Surrogate-model predictions

| formula | functional | remark | work of separation [J/m²] |
|---|---|---|---|
| Fm-3m YSb(100) on Cmcm TaB(001) | surrogate r²SCAN+rVV10 | - | 2.59 |
| P42/mnm CrO2(110) on P21/m TiS3(001) | surrogate r²SCAN+rVV10 | this method failed a lab check: work of separation | 0.46 |
| P6222 TaGe2(10-10) on F-43m ZnTe(110) | surrogate r²SCAN+rVV10 | this method failed a lab check: work of separation | 1.08 |
| ZnIn2Se4(100) [I-4]/CaSe(100) [Fm-3m] | surrogate r²SCAN+rVV10 | - | 0.26 |
| PtCoO2(0001) [R-3m]/TlBr(110) [Pm-3m] | surrogate r²SCAN+rVV10 | this method failed a lab check: work of separation | 1.96 |
| AlTi4N3(0001) [P63/mmc]/InGaN2(100) [Pmc21] [wurtzite (11-20)] | surrogate r²SCAN+rVV10 | this method failed a lab check: work of separation | 3.86 |
| ZrPtGe(100) [Pnma]/Ag2ZnSnS4(001) [I-42m] | surrogate r²SCAN+rVV10 | this method failed a lab check: work of separation | 3.25 |
| YB4(001) [P4/mbm]/LiZn(100) [Fd-3m] | surrogate r²SCAN+rVV10 | - | 3.18 |
| W2C(111) [Pbcn]/ScGe(001) [Cmcm] | surrogate r²SCAN+rVV10 | - | 3.27 |
| P42/mnm SnO2(100) on Pa-3 PtP2(110) | surrogate r²SCAN+rVV10 | - | 2.08 |
| Rh2P(111) [Fm-3m]/PdSi(011) [Pnma] | surrogate r²SCAN+rVV10 | - | 2.69 |
| Ir(111)/β-NaFeO2-structured MgSiN2(100) interface | surrogate r²SCAN+rVV10 | this method failed its lab check | 2.51 |
| YGe3(001) [Cmcm]/Al(100) [Fm-3m] | surrogate r²SCAN+rVV10 | - | 1.62 |
| Sn(100) [I41/amd]/Pt(100) [Fm-3m] | surrogate r²SCAN+rVV10 | - | 3.68 |
| Pt(111) on V-ended SrVO3(001) (cubic perovskite structure) | surrogate r²SCAN+rVV10 | this method has passed no lab check, and failed one on pairs that react | 1.6 |
| Pm-3m LaPb3(110) on P6/mmm YB2(11-20) | surrogate r²SCAN+rVV10 | - | 1.78 |
| ZnSnP2(110) [I-42d]/Rb2Se(110) [Fm-3m] | surrogate r²SCAN+rVV10 | - | 0.72 |
| VH2(111) [Fm-3m]/BeO(0001)B [P63mc] | surrogate r²SCAN+rVV10 | this method failed a lab check: work of separation | 0.79 |
| P6/mmm AlB2(10-12) on Cmcm HfSi2(021) | surrogate r²SCAN+rVV10 | - | 1.99 |
| Ta(111) [Im-3m]/BP(110) [F-43m] | surrogate r²SCAN+rVV10 | this method failed a lab check: work of separation | 3.27 |
| Cmcm CaAg(010) on Cmcm HfSi2(021) | surrogate r²SCAN+rVV10 | - | 1.83 |
| P42/nmc ZrO2(100) on R-3 ZnTiO3(10-14) | surrogate r²SCAN+rVV10 | - | 1.97 |
| W(110) on AlF3(10−10) (rhombohedral trifluoride structure) | surrogate r²SCAN+rVV10 | this method failed a lab check: a work of adhesion's change between two substrates | 0.91 |
| BAs(100) [F-43m]/KBr(100) [Fm-3m] | surrogate r²SCAN+rVV10 | - | 0.35 |
| Pnma Ni3B(010) on P63/mmc Zr(10-11) | surrogate r²SCAN+rVV10 | - | 5.1 |
| Al(001)/orthorhombic perovskite-structured CaSnO3(001) interface | surrogate r²SCAN+rVV10 | this method failed a lab check: a work of adhesion's change between two substrates | 2.5 |
| Pm-3m Cu3Au(100) on Pnma LaRhO3(100) | surrogate r²SCAN+rVV10 | this method failed a lab check: work of separation | 2.5 |
| I-42m Ag2ZnSnS4(103) on P-3m1 Cs2PtC2(10-10) | surrogate r²SCAN+rVV10 | - | 0.67 |
| Nb3Sn(110) [Pm-3n]/SiGe(110) [F-43m] | surrogate r²SCAN+rVV10 | this method failed a lab check: work of separation | 4.35 |
| NiSi(011) [Pnma]/DyH2(111) [Fm-3m] | surrogate r²SCAN+rVV10 | - | 2.3 |
| Ni(111)/W5Si3-structured W5Si3(101) interface | surrogate r²SCAN+rVV10 | this method has passed no lab check, and failed one on pairs that react | 4.36 |
| Ni3Ge(100) [Pm-3m]/K3OI(100) [Pm-3m] | surrogate r²SCAN+rVV10 | this method failed a lab check: work of separation | 1.59 |